Within ML-r2SCAN+rVV10 on a learned potential's paths, vacancy-mediated oxygen self-diffusion in ZrAs$_{6}$C$_{2}$O$_{18}$ [Cm, No. 8] (ion charge: -2, path: the easiest) is found to have an E$_{m}$ of 0.85 eV.
Vacancy-mediated rubidium self-diffusion in Rb$_{14}$Fe$_{2}$O$_{9}$ [P$\bar{3}$, No. 147] (ion charge: 1, path: the easiest) was studied in ML-r2SCAN+U on a learned potential's paths, where its E$_{m}$ equals 0.50 eV.
Within ML-HSE06 on a learned potential's paths, vacancy-mediated nitrogen self-diffusion in C$_{13}$H$_{13}$N$_{5}$O [P$\bar{1}$, No. 2] (ion charge: 2, path: the easiest) is found to have an E$_{m}$ of 1.04 eV.
Diffusion of interstitial chromium in VCr$_{2}$Si$_{6}$ [C222, No. 21] (path: the easiest) was studied in ML-r2SCAN on a learned potential's paths, where its E$_{m}$ equals 0.92 eV.